# Properties predicted by machine learning for known or invented materials (not calculations)

When the Cu(Au) alloy at 850 K is calculated with ML-DFT-r2SCAN, the segregation free energy at grain boundaries (ΔF_seg) is -0.3 eV.

We ran an ML model of a dielectric-dependent hybrid + spin-orbit coupling on the β-Ga2O3/β-Al1.5In0.5O3 heterojunction on a (010) β-Al0.25Ga1.75O3 substrate (remark: this method failed a lab check) and found that its valence band lineup (β-Ga2O3 measured from β-Al1.5In0.5O3) is 0.2 eV.